According to ML-r2SCAN meta-GGA, a (0 1 0) slab of Ga₁₃Os₄ in C2/m, no. 12 has a work function of 4.5 eV.

According to ML-r2SCAN meta-GGA, a (0 0 1) slab of RhPd₇Ir₁₄Ga₈Zn₂₈Mg₄ in I-4m2, no. 119 has a work function of 4.1 eV.